Properties predicted by machine learning for known or invented materials (not calculations)

an ML model of a dielectric-dependent hybrid+SOC run on BaGe0.5Ti0.5O3/lead titanate, strained to CaHfO3 (001) (remark: this method failed a lab check) finished: electron barrier from the first layer into the second = -0.80 eV